Estimates for ideal, clean interfaces

ML-estimated r²SCAN+rVV10 gives TiO(201̄) with a Cs(110) overlayer a work of separation of 0.63 J m-2.

ML-estimated r²SCAN+rVV10 predicts that Fm-3m SnTe(100) on P63mc CdS(11-20) has a work of separation of 0.37 J m-2.

ML-estimated r²SCAN+rVV10 gives Cu₃TaTe₄(100) with a Pt(100) overlayer (remark: this method failed a lab check: work of separation) a work of separation of 1.82 J m-2.

ML-estimated r²SCAN+rVV10 predicts that BaWO₄(001) with a RuB₂(110) overlayer (remark: this method failed a lab check: work of separation) has a work of separation of 0.84 J m-2.

ML-estimated r²SCAN+rVV10 gives Cr₃C(011) with a NbAs(103) overlayer a work of separation of 3.54 J m-2.

ML-estimated r²SCAN+rVV10 gives BaZnF₄(010) with a SrGa₄(101) overlayer (remark: this method failed a lab check: work of separation) a work of separation of 0.88 J m-2.

ML-estimated r²SCAN+rVV10 predicts that Pm-3m TiRu(111) on Fm-3m RbI(100) (remark: this method failed a lab check: work of separation) has a work of separation of 0.75 J m-2.

ML-estimated r²SCAN+rVV10 predicts that ZnGa₂Te₄(100) with a SrS(100) overlayer has a work of separation of 0.31 J m-2.

ML-estimated r²SCAN+rVV10 predicts that AgInSe₂(110) with a CuAlS₂(101) overlayer has a work of separation of 0.76 J m-2.

ML-estimated r²SCAN+rVV10 gives CuGaTe₂(110) with a Ga(111) overlayer (remark: this method failed a lab check: work of separation) a work of separation of 0.89 J m-2.

ML-estimated r²SCAN+rVV10 gives NiB(110) with a Sc₅Ge₃(101̄1) overlayer a work of separation of 3.53 J m-2.

ML-estimated r²SCAN+rVV10 gives P6422 TaSi2(0001) on P63/mmc Li3P(0001) (remark: this method failed a lab check: work of separation) a work of separation of 1.07 J m-2.

ML-estimated r²SCAN+rVV10 predicts that HoTe(100) with a tetragonal YSi₂(101) overlayer has a work of separation of 1.22 J m-2.

ML-estimated r²SCAN+rVV10 gives SrMg₂As₂(0001) with a KLaO₂(0001) overlayer a work of separation of 0.25 J m-2.

ML-estimated r²SCAN+rVV10 gives Lu₂Si₂O₇(010) with an IrGe(001) overlayer (remark: this method failed a lab check: work of separation) a work of separation of 1.25 J m-2.

ML-estimated r²SCAN+rVV10 gives SnSe(010) [Cmcm] with a NbAs(001) overlayer (remark: this method failed a lab check: work of separation) a work of separation of 2.82 J m-2.